47.1HfO2-41.9WO3-4.7Al2O3-6.3BaO glass (mol%)
functional: ML-r2SCAN+rVV10
remark: a learned potential made the glass
formation energy: -2.97 eV/atom

amorphous Al88Co12 oxide
functional: ML-r2SCAN+rVV10
remark: a learned potential made the glass
formation energy: -3.08 eV/atom

amorphous Al39Mg30Hf23Ti8 oxide
functional: ML-r2SCAN+rVV10
remark: a learned potential made the glass
formation energy: -3.30 eV/atom

41La2O3-35Sc2O3-24B2O3 glass (mol%)
functional: ML-r2SCAN+rVV10
remark: a learned potential made the glass
formation energy: -3.55 eV/atom

41.8In2O3-58.2HfO2 glass (mol%)
functional: ML-r2SCAN+rVV10
remark: a learned potential made the glass
formation energy: -2.63 eV/atom

amorphous Zn39Sb33In15Se13 oxide
functional: ML-r2SCAN+rVV10
remark: a learned potential made the glass
formation energy: -1.61 eV/atom

non-crystalline Co55Nb17Ni13Si15
functional: ML-r²SCAN
remark: a learned potential made the glass
formation energy: -0.11 eV/atom

56Al2O3-44Ta2O5 glass (mol%)
functional: ML-r2SCAN+rVV10
remark: a learned potential made the glass
formation energy: -3.11 eV/atom

69.5SiO2-23.5GeO2-7Na2O glass (mol%)
functional: ML-r2SCAN+rVV10
remark: a learned potential made the glass
formation energy: -2.63 eV/atom

amorphous Zn82Ga14In4 oxide
functional: ML-r2SCAN+rVV10
remark: a learned potential made the glass
formation energy: -1.62 eV/atom

amorphous Sb26Y16Se22Te36
functional: ML-r2SCAN+rVV10
remark: a learned potential made the glass
formation energy: -0.50 eV/atom

Si12Sn8Se80 glass
functional: ML-r2SCAN+rVV10
remark: a learned potential made the glass
formation energy: -0.18 eV/atom

58TeO2-18.3In2O3-23.7ZnO glass (mol%)
functional: ML-r2SCAN+rVV10
remark: a learned potential made the glass
formation energy: -1.44 eV/atom

37La2O3-63SrO glass (mol%)
functional: ML-r2SCAN+rVV10
remark: a learned potential made the glass
formation energy: -3.31 eV/atom

Ti22As20Se58 glass
functional: ML-r2SCAN+rVV10
remark: a learned potential made the glass
formation energy: -0.63 eV/atom

67.5SiO2-21.9B2O3-10.6Al2O3 glass (mol%)
functional: ML-r2SCAN+rVV10
remark: a learned potential made the glass
formation energy: -2.85 eV/atom

amorphous Hf49B24Co20Sr7 oxide
functional: ML-r2SCAN+rVV10
remark: a learned potential made the glass
formation energy: -3.14 eV/atom

Ta21Sb13Se66 glass
functional: ML-r2SCAN+rVV10
remark: a learned potential made the glass
formation energy: -0.61 eV/atom

In30Te70 glass
functional: ML-r2SCAN+rVV10
remark: a learned potential made the glass
formation energy: -0.21 eV/atom

amorphous Hf53H28C19 at 1.954 g/cm³
functional: ML-r2SCAN+rVV10
remark: a learned potential made the glass
formation energy: -0.52 eV/atom

Al0.89Sc0.11O0.83N0.447 glass
functional: ML-r2SCAN+rVV10
remark: a learned potential made the glass
formation energy: -2.57 eV/atom

68.5Y2O3-11.7Al2O3-19.8SiO2 glass (mol%)
functional: ML-r2SCAN+rVV10
remark: a learned potential made the glass
formation energy: -3.68 eV/atom

amorphous Fe84B9Ta7
functional: ML-r²SCAN
remark: a learned potential made the glass
formation energy: 0.10 eV/atom

Ag15Sb15Se52Te18 glass
functional: ML-r2SCAN+rVV10
remark: a learned potential made the glass
formation energy: -0.02 eV/atom

Ge35Te58Se7 glass
functional: ML-r2SCAN+rVV10
remark: a learned potential made the glass
formation energy: 0.04 eV/atom

non-crystalline Ni60Si25Zr15
functional: ML-r²SCAN
remark: a learned potential made the glass
formation energy: -0.51 eV/atom

amorphous Ge88B12 oxynitride with 20% N
functional: ML-r2SCAN+rVV10
remark: a learned potential made the glass
formation energy: -1.48 eV/atom

36.7ZrO2-36.7TeO2-11.1Ga2O3-15.6ZnO glass (mol%)
functional: ML-r2SCAN+rVV10
remark: a learned potential made the glass
formation energy: -2.26 eV/atom

52.7In2O3-29SnO2-10.7SiO2-7.6ZnO glass (mol%)
functional: ML-r2SCAN+rVV10
remark: a learned potential made the glass
formation energy: -1.86 eV/atom

B52C28In17O3 glass (2.613 g/cc)
functional: ML-r2SCAN+rVV10
remark: a learned potential made the glass
formation energy: 0.16 eV/atom

amorphous Sb34Ge38Te28
functional: ML-r2SCAN+rVV10
remark: a learned potential made the glass
formation energy: 0.10 eV/atom

Ga8S92 glass
functional: ML-r2SCAN+rVV10
remark: a learned potential made the glass
formation energy: -0.05 eV/atom